Estimated by a model fitted to DFT

[ML-estimated r²SCAN+rVV10] P63/mmc Mo2GaC(10-12)/P63/mmc Er(0001) interface: separation work = 3.71 J m⁻²
[ML-estimated r²SCAN+rVV10] Pmmn RuB2(100) on C2/c Pd5B2(100): separation work = 3.41 J m⁻²
[ML-estimated r²SCAN+rVV10] Pa-3 PtAs2(100)/R-3m CuRhO2(01-12) interface: separation work = 1.92 J m⁻²
[ML-estimated r²SCAN+rVV10] Fd-3m ScNi2(100)/P2/c MgWO4(010) interface (remark: this method failed a lab check: work of separation): separation work = 1.75 J m⁻²
[ML-estimated r²SCAN+rVV10] Fm-3m Al(110)/Fm-3m AgBr(110) interface (remark: this method failed a lab check: work of separation): separation work = 1.05 J m⁻²
[ML-estimated r²SCAN+rVV10] Pnma NiGe(001)/I41/a SrWO4(112) interface (remark: this method failed a lab check: work of separation): separation work = 0.58 J m⁻²
[ML-estimated r²SCAN+rVV10] P4/mbm Hf3Ge2(110)/P21/c MoO2(10-1) interface: separation work = 3.46 J m⁻²
[ML-estimated r²SCAN+rVV10] P6222 NbGe2(0001)/Fdd2 PtF4(100) interface (remark: this method failed a lab check: work of separation): separation work = 2.77 J m⁻²
[ML-estimated r²SCAN+rVV10] I41/amd Zr9S2(001) on Fm-3m TiN(100): separation work = 2.79 J m⁻²
[ML-estimated r²SCAN+rVV10] P63/mmc Ta4AlC3(0001)/Pm-3m CuAu3(111) interface: separation work = 3.92 J m⁻²
[ML-estimated r²SCAN+rVV10] I4/mmm Ba2ZrS4(001) on P21/c TaON(100): separation work = 1.08 J m⁻²
[ML-estimated r²SCAN+rVV10] P6/mmm YCu5(11-21)/P42/mnm IrO2(100) interface: separation work = 3.52 J m⁻²
[ML-estimated r²SCAN+rVV10] Pm-3m HoHg(100)/I-42m Cu2HgGeS4(110) interface (remark: this method failed a lab check: work of separation): separation work = 3.35 J m⁻²
[ML-estimated r²SCAN+rVV10] P63/mmc Zr(10-11)/Pa-3 PtAs2(110) interface (remark: this method failed a lab check: work of separation): separation work = 3.85 J m⁻²
[ML-estimated r²SCAN+rVV10] P213 PdGa(110) on Pm-3n Mo3Ga(100): separation work = 3.74 J m⁻²
[ML-estimated r²SCAN+rVV10] R-3m Y2C(10-14)/F-43m AlSb(110) interface (remark: this method failed a lab check: work of separation): separation work = 1.67 J m⁻²